Q: What does ML-r²SCAN+rVV10 with HSE06 band edges give for 1L-SnS2 contacted by 1T-TaSe2 (remark: this method failed a lab check)?
A: The Ec − EF at the interface is 0.28 eV.

Task: estimate the ML-r²SCAN+rVV10 with HSE06 band edges result for 1L-SnO contacted by HfSiS (remark: this method failed a lab check).
Answer: Ec − EF at the interface 2.50 eV

Q: What does ML-r²SCAN+rVV10 with HSE06 band edges give for monolayer α-In2Se3 (tetrahedral In down) on HfN(100) (remark: this method failed a lab check)?
A: The Ec − EF at the interface is 0.02 eV.

Q: What does ML-r²SCAN+rVV10 with HSE06 band edges give for monolayer WSe2 on VS2 (remark: this method failed a lab check)?
A: The Ec − EF at the interface is 1.75 eV.

Task: estimate the ML-r²SCAN+rVV10 with HSE06 band edges result for 1L-GeSe contacted by rhenium (0001) (remark: this method failed a lab check).
Answer: Ec − EF at the interface 0.90 eV

Q: What does ML-r²SCAN+rVV10 with HSE06 band edges give for monolayer WS2 on Ru(10-11) (remark: this method failed a lab check)?
A: The Ec − EF at the interface is 0.87 eV.

Task: estimate the ML-r²SCAN+rVV10 with HSE06 band edges result for 1L-GaS contacted by thallium (0001) (remark: this method failed a lab check).
Answer: Ec − EF at the interface 0.32 eV

Q: What does ML-r²SCAN+rVV10 with HSE06 band edges give for 1L-SnSe2 contacted by tantalum disulfide (remark: this method failed a lab check)?
A: The Ec − EF at the interface is 0.92 eV.